Values estimated by a neural network for real and hypothetical materials

Calculations on amorphous Ti9In14Si5Se72 with ML-r2SCAN meta-GGA (remark: a learned potential made the glass) yield a zero-frequency dielectric constant of 14.
Calculations on Cu_i in Be1 C1 N2 in I-4m2 with ML-r2SCAN with HSE06 band edges (remark: further charges may be stable) yield a (+/0) level relative to the valence band maximum of 3.1 eV.
Calculations on the Rh(Zn) alloy at 550 K with ML-r2SCAN meta-GGA yield a GB segregation free energy of -0.2 eV.
Calculations on the sodium silver zirconium sulfide NaAgZrS3 in P2_1/m with ML-r2SCAN meta-GGA yield a shear modulus G of 18 GPa.